Estimated by a model fitted to DFT

Formula & Functional & Remark & Interfacial work of separation [J/m2] \\
\hline
CsICl$_{2}$(10-11)/InSe(0001) [P6$_{3}$/mmc] interface & surrogate r2SCAN+rVV10 & - & 0.2 \\
YTaO$_{4}$(010)/Ge(110) interface & surrogate r2SCAN+rVV10 & - & 0.4 \\
Cu$_{2}$GeTe$_{3}$(010)/MgH$_{2}$(100) interface & surrogate r2SCAN+rVV10 & this method failed a lab check: work of separation & 0.6 \\
SrMg(100)/ThOS(001) interface & surrogate r2SCAN+rVV10 & this method failed a lab check: work of separation & 1 \\